To the reader: each result here is what a machine-learned model estimates the named functional would give, not a calculation or measurement. Some random noise has been added.

Property: segregation energy; system: substitutional Al on the Si site at an interface site in the Pb/Si(001) stack (remark: an idealized interface); ML-estimated r2SCAN value: about -0.85 eV.
ML-estimated r2SCAN dopant segregation energy for an interstitial B atom at the PtTe2 (relaxed from COD 1537197)/Si(110) interface (remark: an idealized interface): -3.14 eV.
Evaluating the interfacial segregation energy (energy at the preferred interface site, taking the semiconductor interior as zero) for the C-on-Si substitution at the Si(001) face beneath a layer of Ni3Sn4 (remark: an idealized interface) with ML-estimated r2SCAN gives -1.14 eV.
Estimated segregation energy (negative when the best interface site is more stable than a site inside the semiconductor) for the Al interstitial sitting between the NbPtSi film and the Ge(001) surface (remark: an idealized interface) (ML-estimated r2SCAN): -3.0 eV.
The ML-estimated r2SCAN data give the energy of segregation (dopant at the optimal interface site minus dopant in the semiconductor) for an extra Fe atom between lattice sites at an interface site in the Mo2C/SiGe(001) stack (remark: an idealized interface) as -2.2 eV.
What does ML-estimated r2SCAN give for the bulk-to-interface segregation energy of the Mo_i defect placed at the Ir (fcc)-on-SiGe(110) interface (remark: an idealized interface)? -2.82 eV.
Result for Al at an interstitial site at the interface of Sc3Si5 on SiGe(001) (remark: an idealized interface), ML-estimated r2SCAN level, segregation energy: about -2.16 eV.
Q: What is the ML-estimated r2SCAN interface segregation energy (referenced to the dopant inside the semiconductor, negative if the best interface site attracts it) for Hf at an interstitial site in the interfacial region of NbPtSi (relaxed from COD 1522281)/Ge(001) (remark: an idealized interface)? A: about -3.7 eV.
Applied to an interface between Zr and Ge(001) containing a single Mg atom replacing Ge (remark: an idealized interface), ML-estimated r2SCAN gives the segregation energy as about -1.9 eV.
The value we adopt for the ML-estimated r2SCAN segregation energy per atom (most stable interface position minus a position inside the semiconductor) of a substitutional As atom placed at the Tl-on-Ge(111) interface (remark: an idealized interface) is -1.3 eV.
This section concerns an extra S atom between lattice sites at the boundary between Si(001) and a film of amorphous Al2Ti2O7 (remark: an idealized interface; a learned potential made the glass), whose dopant segregation energy (best interface site relative to the semiconductor interior, negative if the interface is preferred) in ML-estimated r2SCAN is -3.2 eV.
The bulk-to-interface segregation energy obtained with ML-estimated r2SCAN for the Li interstitial at the Si(111) face beneath a layer of WB2 (relaxed from COD 1510852) (remark: an idealized interface) is -1.0 eV.
Note on Ni at an interstitial site at an interface site in the ScNiGa2/Si(001) stack (remark: an idealized interface): segregation energy (minimum dopant energy over interface sites minus its energy within the semiconductor) with ML-estimated r2SCAN is -1.76 eV.
The entry for a single Hf interstitial at the interface of amorphous HfO2 on Ge(001) (remark: an idealized interface; a learned potential made the glass) records the ML-estimated r2SCAN segregation energy as -7.36 eV.
What does ML-estimated r2SCAN give for the best-site segregation energy (interface minus semiconductor interior) of Zn at an interstitial site at the amorphous SrO/SiGe(001) interface (remark: an idealized interface; a learned potential made the glass)? about -1.84 eV.
Property: interface segregation energy (lowest-energy interface site minus semiconductor bulk site); system: interstitial Pt at the interface of Hf3Ge2 (U3Si2 type) on Ge(110) (remark: an idealized interface); ML-estimated r2SCAN value: about -2.09 eV.
Within ML-estimated r2SCAN, the segregation energy (negative when the best interface site is more stable than a site inside the semiconductor) for one Cl atom in an interstitial position at the interface of Si(111) with an overlayer of Hf5Si3 (remark: an idealized interface) comes to -2.80 eV.
If ML-estimated r2SCAN is used for one Bi atom in place of a host Si atom at the boundary between SiGe(001) and a film of Gd (remark: an idealized interface), the resulting dopant segregation energy is about -2.0 eV.
